ML estimates for real and hypothetical materials (not calculations).

ML-r2SCAN+rVV10 with HSE06 band edges run on I-42d CaGeN2(001) covered by Cm InGa3N4(010) [wurtzite (11-20)] finished: valence offset (film less substrate) = 0.5 eV
ML-r2SCAN with HSE06's shift run on non-crystalline 35.4Ta2O5·22La2O3·42.5TiO2 (remark: a learned potential made the glass; this method failed a lab check) finished: predicted Tauc gap = 4.5 eV
ML-PBEsol with spin–orbit coupling run on Be2P2Yb (P-3m1) finished: resistivity at 300 K = 26 μΩ cm
ML-r2SCAN+rVV10 run on Be3Cs2Te4 (C2/c), (001) slab finished: ionization potential = 3.6 eV
ML-DFT-r2SCAN run on HfPtSr (P4/nmm) finished: shear modulus = 24 GPa
ML-r2SCAN with HSE06 band edges run on CuAl on Si(111) (remark: this method failed a lab check) finished: electron barrier = 0.6 eV
ML-DFT-r2SCAN run on Zn2VN3 (Cmc21), at 300 K finished: isotopically pure lattice thermal conductivity = 28 W/(m K)
ML-r2SCAN and r2SCAN+rVV10 run on C4H8N4O2 (P-1) finished: static dielectric constant = 4.0